amorphous Sc48Y34As18 oxide was studied in ML-HSE06 hybrid DFT (remark: a learned potential made the glass), where its predicted gap with tail states equals 4.87 eV. amorphous As42Se30S28 was studied in ML-r2SCAN+D3 (remark: a learned potential made the glass), where its predicted gap without tail states equals 1.82 eV. Within ML-r2SCAN+D3, amorphous As24Se7S69 (remark: a learned potential made the glass) is found to have a predicted gap without tail states of 2.07 eV. amorphous Al0.52Si0.36Sr0.12O1.345N0.183 was studied in ML-HSE06 hybrid DFT (remark: a learned potential made the glass), where its predicted gap with tail states equals 4.58 eV. Within ML-r2SCAN meta-GGA, amorphous Si0.76Mg0.24O1.091N0.446 (remark: a learned potential made the glass) is found to have a predicted gap with tail states of 3.53 eV. Within ML-r2SCAN meta-GGA, amorphous Si0.57Al0.43O1.211N0.383 (remark: a learned potential made the glass) is found to have a predicted gap with tail states of 3.70 eV. Within ML-r2SCAN meta-GGA, amorphous 49.6La2O3·24.3Y2O3·26.1SiO2 (remark: a learned potential made the glass) is found to have a predicted gap with tail states of 4.07 eV. amorphous 32.1Al2O3·54SiO2·13.9Ta2O5 was studied in ML-HSE06 hybrid DFT (remark: a learned potential made the glass), where its predicted gap with tail states equals 5.04 eV. Within ML-HSE06 hybrid DFT, amorphous 68.4SiO2·27Al2O3·4.6Ta2O5 (remark: a learned potential made the glass) is found to have a predicted gap with tail states of 5.42 eV. Within ML-HSE06 hybrid DFT, amorphous Al82La15Si3 oxide (remark: a learned potential made the glass) is found to have a predicted gap with tail states of 5.32 eV. Within ML-r2SCAN+D3, amorphous Ge16Sb26Te8S50 (remark: a learned potential made the glass) is found to have a predicted gap without tail states of 1.67 eV. Within ML-r2SCAN meta-GGA, amorphous Si78Al15Mg7 oxide (remark: a learned potential made the glass) is found to have a predicted gap with tail states of 4.83 eV. amorphous (SiO2)0.895(Y2O3)0.077(Ta2O5)0.028 was studied in ML-HSE06 hybrid DFT (remark: a learned potential made the glass), where its predicted gap with tail states equals 5.74 eV. amorphous Sb31Se69 was studied in ML-r2SCAN+D3 (remark: a learned potential made the glass), where its predicted gap without tail states equals 1.02 eV. amorphous Ge14Sb7Si8Te64Se7 was studied in ML-r2SCAN+D3 (remark: a learned potential made the glass), where its predicted gap without tail states equals 1.05 eV. Within ML-HSE06 hybrid DFT, amorphous La0.52Si0.43Ta0.05O1.219N0.364 (remark: a learned potential made the glass) is found to have a predicted gap with tail states of 4.28 eV.